Formula  Functional  Remark  Work of separation [J m⁻²]
CuAu(101) on NiSi(111) (MnP structure)  ML-r2SCAN+rVV10  this method failed a lab check  2.65